{"compound": "Ca2YZrAl4Zn4", "space_group": "Pm, No. 6", "method": "ML-r2SCAN", "plasma frequency ωp [eV]": 3.0}
{"compound": "CaY4AgAlBi", "space_group": "P4/mbm", "method": "ML-r2SCAN", "plasma frequency ωp [eV]": 2.1}
{"compound": "amorphous GaErO3 on GaN", "method": "ML-r2SCAN with hybrid band edges", "remark": "a learned potential made the glass; this method failed a lab check; 4f levels left out", "conduction band offset (insulator relative to the semiconductor) [eV]": 1.0}
{"compound": "In0.4375Al0.1875Ga0.375P/In0.375Al0.625As0.6875Sb0.3125 on In0.125Ga0.875As(001)", "method": "ML-HSE06 + SOC", "remark": "this method failed a lab check", "conduction band discontinuity ΔEc (positive if higher in the second layer) [eV]": 0.0}
{"compound": "LaBiCu2O2Se2", "space_group": "P4mm", "system": "N on O's site, in the growth that favours it most", "method": "ML-r2SCAN with HSE06 band edges", "remark": "further charges may be stable", "formation energy (EF = Eg/2) [eV]": 2.8}
{"compound": "ZnGe8Ir3Pt3Rh", "space_group": "P-42m, No. 111", "method": "ML-r2SCAN", "ΔEf [eV atom⁻¹]": -0.4}
{"compound": "Cs5EuPdF10", "space_group": "C2/c, No. 15", "method": "ML-r2SCAN", "bulk modulus B0 [GPa]": 29}
{"compound": "non-crystalline SnZrOx (Sn:Zr = 84:16)", "method": "ML-r2SCAN+rVV10", "remark": "a learned potential made the glass", "energy of formation ΔEf [eV atom⁻¹]": -2.0}
{"compound": "V2Ni2Ir4PdRu3", "space_group": "P-43m", "method": "ML-r2SCAN", "modulus of rigidity [GPa]": 149}
{"compound": "Ag4P2O5 (1 0 1)", "space_group": "Pnna, No. 52", "method": "ML-r2SCAN", "E_surf [J/m2]": 0.3}
{"compound": "CuS on Si(111), with segregated Be", "method": "ML-r2SCAN", "areal energy density of the interface [J/m2]": 0.0}
{"compound": "Ba6TiSiN6", "space_group": "Pm, No. 6", "method": "ML-r2SCAN", "room-temperature resistivity [μΩ-cm]": 109}
{"compound": "AlAs0.1875Sb0.8125/In0.375Al0.625As0.875Sb0.125 on InP(001)", "method": "ML-HSE06 + SOC", "remark": "this method failed a lab check", "conduction band discontinuity ΔEc (positive if higher in the second layer) [eV]": -0.3}
{"compound": "BaSrMn2O6 (11-22)", "space_group": "P63/mmc, No. 194", "system": "from the bulk band edges", "method": "ML-r2SCAN+U", "ionization potential (IP) [eV]": 5.8}
{"compound": "Zr3ZnC2", "space_group": "P63/mmc, No. 194", "method": "ML-r2SCAN", "predicted bandgap energy [eV]": 0.0}
{"compound": "amorphous As29La11Sb3Te29Ga28", "method": "ML-r2SCAN+D3", "remark": "a learned potential made the glass", "per-atom formation energy [eV atom⁻¹]": -0.4}
{"compound": "Ba2Ca(NbO4)2", "space_group": "R-3m, No. 166", "method": "ML-r2SCAN", "modulus of rigidity [GPa]": 26}
{"compound": "In2Cl3F3", "space_group": "P-6m2, No. 187", "system": "temperature: 300", "method": "ML-r2SCAN+rVV10", "directionally averaged lattice thermal conductivity κl at 300 K for a monoisotopic composition (Peierls–Boltzmann equation, r2SCAN) [W m-1 K-1]": 2.6}
{"compound": "TiRhIr4 (2 2 1)", "space_group": "Cmmm, No. 65", "method": "an ML model of the study of adsorption in HSE06 (starting from r2SCAN's structures)", "Ead of H using HSE06 [eV]": -0.8}
{"compound": "La7TbH8O8", "space_group": "P4/nmm, No. 129", "method": "ML-r2SCAN", "remark": "without LO-TO splitting", "highest Γ-point phonon frequency [cm-1]": 1178}
{"compound": "Ge4TeSe3", "space_group": "Pmn21, No. 31", "system": "substitutional N on the Se site (NSe)", "method": "an ML model of the study of a defect (r2SCAN+rVV10, against HSE06's band edges)", "remark": "further charges may be stable", "defect formation energy (DFE) with EF at the center of the band gap, under defect-favoring growth conditions [eV]": 1.7}
{"compound": "Fr2NaSmCl6", "space_group": "P21/c", "method": "ML-r2SCAN+rVV10", "electron band mass [m_e]": 3}
{"compound": "Zn0.1875Mg0.8125S/MgS on AlAs(110)", "method": "ML-HSE06 + SOC", "remark": "this method failed a lab check", "conduction band discontinuity ΔEc (positive if higher in the second layer) [eV]": 0.2}
{"compound": "H14C17O3", "space_group": "Pmmm", "method": "ML-r2SCAN+rVV10", "ΔEf [eV atom⁻¹]": -0.1}
{"compound": "GaAs0.6875P0.3125/In0.625Ga0.375P on In0.9375Al0.0625P(001)", "method": "ML-HSE06 + SOC", "remark": "this method failed a lab check", "conduction band discontinuity ΔEc (positive if higher in the second layer) [eV]": 0.0}
{"compound": "CsCl-type SmRh(110) deposited on tetragonal SnO2(100)", "method": "ML-r2SCAN+rVV10", "remark": "this method failed a lab check", "work per unit area to separate the interface into two free surfaces [J/m2]": 3.1}
{"compound": "Pt3SeS2 (0 1 -1)", "space_group": "P1, No. 1", "method": "ML-r2SCAN", "E_surf [J/m2]": 0.9}
{"compound": "SiSe2", "space_group": "P21/c, No. 14", "system": "substitutional N on the Se site (NSe)", "method": "ML-DD-RSH-CAM", "remark": "further charges may be stable", "ε(-/0) − Ev [eV]": 1.2}
{"compound": "Yb2Hg(SO4)2(TeO3)2", "space_group": "P-1, No. 2", "method": "ML-r2SCAN", "electron band mass [m_e]": 48}
{"compound": "diamond(001) with a RhGa overlayer", "method": "ML-r2SCAN with HSE06 band edges", "remark": "this method failed a lab check", "electron barrier height [eV]": 4.6}
{"compound": "CrSe", "space_group": "Fm-3m, No. 225", "method": "ML-r2SCAN", "room-temperature resistivity [μΩ-cm]": 43}
{"compound": "BaSn2O5", "space_group": "Pbam, No. 55", "method": "ML-HSE06", "high-frequency dielectric constant": 3.7}